Machine-learning estimates, not calculations

ML-estimated HSE06 run on monoclinic HfO2, nearest-neighbor pair of interstitial O and an extra, interstitial Cu atom finished: binding energy associated with Cu_i(-1) + O_i(-2) → Cu_i–O_i(-3) = 0.13 eV
ML-estimated HSE06 run on beta-Ga2O3 (C2/m), Ta on the Ga site beside Li on the Ga site finished: binding energy of the pair in charge state +2 = 0.57 eV
ML-estimated HSE06 run on α-Al2O3, Ti at a site normally held by Al and Sb at a site normally held by Al on neighbouring sites finished: binding energy (positive if they attract) (Sb_Al(+2) + Ti_Al(+1) → Sb_Al–Ti_Al(+3)) = -0.78 eV